Output of a DFT surrogate for real and hypothetical materials:

## NbMnRh2 (P4/mmm)
ML-r²SCAN results
shear modulus: 85 GPa

## amorphous As67Al16Sr11Y6 oxynitride with 6% N
ML-r²SCAN results
remark: a learned potential made the glass
energy of formation: -2.25 eV/atom

## Ti5Mn4Sn (P4/mmm)
ML-HSE06 results
estimated E_gap: 0.00 eV

## Au₂Bi deposited on Si (001)
ML-r²SCAN results
interfacial energy σ: 0.40 J/m^2